Zn2V2O7 in C2/m
functional: ML-r2SCAN
static dielectric constant: 23.8

monoclinic Al2BiO5 in #15
functional: ML-r2SCAN, with HSE06's ε∞
static dielectric constant: 19.2

V2Bi2TeMoWO15 in P1
functional: ML-r2SCAN+U and HSE06
static dielectric constant: 32.6

Be3Bi2As2O11 in C2/c
functional: ML-r2SCAN
static dielectric constant: 22.0